# ML estimates for known or invented materials (not calculations)

Calculations on the orthorhombic MnBaOS(010) surface (space group Cmcm) (from the bulk band edges) with ML-HSE06 yield an ionization potential of 5.88 eV.